Estimated by a model fitted to DFT

## ferroelectric orthorhombic hafnia, Sc–Lu complex (Sc(Hf)–Lu(Hf))
estimated hybrid DFT (HSE06) results
remark: shallow levels aren't counted
(2+/1+) double donor level above the valence band: 0.41 eV

## 4H-SiC [P63mc], B on Si's site next to Sc on C's site
surrogate hybrid DFT (HSE06) results
remark: shallow levels aren't counted
(2+/1+) double donor level above the valence band: 0.14 eV

## alpha-Al2O3 [R-3c], Ga on Al's site next to Ta on Al's site
ML-estimated hybrid DFT (HSE06) results
remark: shallow levels aren't counted
(2-/3-) triple acceptor level above the valence band: 7.92 eV

## ceria (cerium dioxide), Zn–C complex (Zn(Ce)–C(O))
ML-predicted hybrid DFT (HSE06) results
remark: shallow levels aren't counted
(3-/4-) transition level above the valence band: 3.27 eV

## wurtzite BeO [P63mc], Ag on Be's site next to interstitial Cl
surrogate hybrid DFT (HSE06) results
remark: shallow levels aren't counted
(2-/4-) transition level above the valence band: 9.41 eV

## sphalerite-type cadmium telluride, W–Sc complex (W(Cd)–Sc(Cd))
ML-estimated hybrid DFT (HSE06) results
remark: shallow levels aren't counted
(2+/1+) double donor level above the valence band: 0.73 eV

## anatase TiO2 [I41/amd], Cl on O's site next to interstitial Be
estimated hybrid DFT (HSE06) results
remark: shallow levels aren't counted
(6+/5+) transition level above the valence band: 0.44 eV

## molybdenite (molybdenum disulphide) [P63/mmc], Mn–P complex (Mn(i)–P(S))
estimated hybrid DFT (HSE06) results
remark: shallow levels aren't counted
(1+/0) donor level above the valence band: 1.19 eV

## 2H-tungsten disulfide, Mo–Al complex (Mo(W)–Al(W))
ML-predicted hybrid DFT (HSE06) results
remark: shallow levels aren't counted
(1-/2-) double acceptor level above the valence band: 0.54 eV

## B4 zinc oxide, Cr–Ca complex (Cr(i)–Ca(Zn))
ML-hybrid DFT (HSE06) results
remark: shallow levels aren't counted
(3+/2+) triple donor level above the valence band: 0.54 eV

## calcium fluoride (CaF2) [Fm-3m], O–Y complex (O(i)–Y(Ca))
ML-hybrid DFT (HSE06) results
remark: shallow levels aren't counted
(0/1-) acceptor level above the valence band: 4.24 eV

## hafnon (hafnium silicate), Re–Mg complex (Re(Hf)–Mg(Si))
estimated hybrid DFT (HSE06) results
remark: shallow levels aren't counted
(1+/0) donor level above the valence band: 2.62 eV

## zincblende GeSi, S–Au complex (S(Si)–Au(Ge)), ordered alloy
ML-estimated hybrid DFT (HSE06) results
remark: shallow levels aren't counted
(0/1-) acceptor level above the valence band: 0.79 eV

## alpha-quartz GeO2 [P3121], C on O's site next to N on O's site
surrogate hybrid DFT (HSE06) results
remark: shallow levels aren't counted
(2+/1+) double donor level above the valence band: 1.71 eV

## HZO (HfZrO4) [Pc], P–C complex (P(Zr)–C(O)), ordered alloy
surrogate hybrid DFT (HSE06) results
remark: shallow levels aren't counted
(5+/3+) transition level above the valence band: 2.64 eV

## BN [F-43m], S on N's site next to Zr on B's site
ML-predicted hybrid DFT (HSE06) results
remark: shallow levels aren't counted
(2+/1+) double donor level above the valence band: 3.34 eV

## zincblende gallium phosphide, La–F complex (La(Ga)–F(P))
surrogate hybrid DFT (HSE06) results
remark: shallow levels aren't counted
(0/2-) transition level above the valence band: 1.91 eV

## germanium-I, Li–Re complex (Li(i)–Re(Ge))
ML-estimated hybrid DFT (HSE06) results
remark: shallow levels aren't counted
(2+/1+) double donor level above the valence band: 0.39 eV

## wurtzite gallium nitride [P63mc], H–Ga complex (H(i)–Ga(i))
ML-predicted hybrid DFT (HSE06) results
remark: shallow levels aren't counted
(2+/0) transition level above the valence band: 2.55 eV

## w-aluminum nitride, S–C complex (S(N)–C(Al))
ML-hybrid DFT (HSE06) results
remark: shallow levels aren't counted
(1+/0) donor level above the valence band: 3.33 eV

## β-gallium(III) oxide [C2/m], Te–Sc complex (Te(O)–Sc(Ga))
ML-estimated hybrid DFT (HSE06) results
remark: shallow levels aren't counted
(2+/0) transition level above the valence band: 1.71 eV

## m-zirconium dioxide, Mg–Ca complex (Mg(Zr)–Ca(Zr))
surrogate hybrid DFT (HSE06) results
remark: shallow levels aren't counted
(0/2-) transition level above the valence band: 1.33 eV

## IGZO (InGaZnO4) [P2/m], Li–Ba complex (Li(i)–Ba(In)), ordered alloy
surrogate hybrid DFT (HSE06) results
remark: shallow levels aren't counted
(1+/0) donor level above the valence band: 0.48 eV

## α-tin monoxide [P4/nmm], Cr–La complex (Cr(i)–La(Sn))
ML-predicted hybrid DFT (HSE06) results
remark: shallow levels aren't counted
(2+/1+) double donor level above the valence band: 0.17 eV

## diamond cubic Si [Fd-3m], interstitial Cl next to interstitial Cr
surrogate hybrid DFT (HSE06) results
remark: shallow levels aren't counted
(1+/0) donor level above the valence band: 0.99 eV

## gallium antimonide-I, Na–Hf complex (Na(i)–Hf(Ga))
ML-predicted hybrid DFT (HSE06) results
remark: shallow levels aren't counted
(2+/0) transition level above the valence band: 0.63 eV

## bixbyite scandia, N–Ga complex (N(O)–Ga(O))
surrogate hybrid DFT (HSE06) results
remark: shallow levels aren't counted
(2+/0) transition level above the valence band: 3.18 eV

## cubic Y2O3 [Ia-3], Al on Y's site next to Li on Y's site
estimated hybrid DFT (HSE06) results
remark: shallow levels aren't counted
(1+/0) donor level above the valence band: 0.99 eV

## carbon (C) [Fd-3m], Mg–Ga complex (Mg(C)–Ga(C))
ML-predicted hybrid DFT (HSE06) results
remark: shallow levels aren't counted
(1+/0) donor level above the valence band: 1.11 eV

## beta-silicon nitride, Zr–C complex (Zr(Si)–C(N))
ML-predicted hybrid DFT (HSE06) results
remark: shallow levels aren't counted
(1-/2-) double acceptor level above the valence band: 5.24 eV

## α-quartz silica [P3221], S–Cu complex (S(O)–Cu(Si))
ML-estimated hybrid DFT (HSE06) results
remark: shallow levels aren't counted
(3+/2+) triple donor level above the valence band: 0.56 eV

## tetragonal SrTiO3 [I4/mcm], B on Ti's site next to P on Ti's site
surrogate hybrid DFT (HSE06) results
remark: shallow levels aren't counted
(0/2-) transition level above the valence band: 3.31 eV